# Predictions of a model fitted to DFT (not first-principles results)

With ML-HSE06 on a learned potential's paths, we obtain for W migration by the vacancy mechanism in SrMnWO6 [P-31c] (charge: 1, path: the easiest) a migration barrier of 2.69 eV.

Calculations on S migration by the vacancy mechanism in Y6TeSe2S3 [C2/m] (path: the easiest) with ML-r2SCAN on a learned potential's paths yield a migration barrier of 2.43 eV.

Calculations on barium vacancy diffusion in Ba₅HgO₆ [C2/m] (ion charge: 2, path: the easiest) with ML-HSE06 on a learned potential's paths yield a migration barrier of 1.03 eV.

With ML-HSE06 on a learned potential's paths, we obtain for aluminum vacancy diffusion in Ca₃La₂AlP₅ [I4̄2d] (ion charge: 3, path: the easiest) a migration barrier of 1.78 eV.